Surrogate-model predictions

film of NbPd$_3$(112) on CuAl$_2$(110) by ML-estimated r2SCAN+rVV10 -> work of separation 3.8 J/m²
film of Ni(100) on BiNbO$_4$(010) by ML-estimated r2SCAN+rVV10 (remark: this method failed a lab check: work of separation) -> work of separation 0.7 J/m²
film of YB$_2$(10$\bar{1}$1) on NbP(001) by ML-estimated r2SCAN+rVV10 -> work of separation 3.5 J/m²
film of Cd(10$\bar{1}$0) on NiSb(10$\bar{1}$0) by ML-estimated r2SCAN+rVV10 -> work of separation 1.3 J/m²
Fm-3m Al(110) on P6/mmm YCu5(10-10) by ML-estimated r2SCAN+rVV10 -> work of separation 2.5 J/m²
film of MoSi$_2$(110) on LuIr$_2$(111) by ML-estimated r2SCAN+rVV10 -> work of separation 4.6 J/m²
film of Pt$_2$Ge$_3$(100) on Mg(10$\bar{1}$1) by ML-estimated r2SCAN+rVV10 -> work of separation 2.3 J/m²
film of TaSi$_2$(10$\bar{1}$1) on InSe(0001) [P6$_3$/mmc] by ML-estimated r2SCAN+rVV10 (remark: this method failed a lab check: work of separation) -> work of separation 0.5 J/m²
film of Zr$_5$Si$_3$(10$\bar{1}$0) on Al(100) by ML-estimated r2SCAN+rVV10 -> work of separation 3.5 J/m²
film of Ag$_2$F(01$\bar{1}$1) on RuSb$_2$(010) by ML-estimated r2SCAN+rVV10 (remark: this method failed a lab check: work of separation) -> work of separation 1.2 J/m²
film of Ni(100) on CuInTe$_2$(110) by ML-estimated r2SCAN+rVV10 (remark: this method failed a lab check: work of separation) -> work of separation 2 J/m²
I4/mcm Co2B(101) on Im-3m Ta(111) by ML-estimated r2SCAN+rVV10 -> work of separation 4.9 J/m²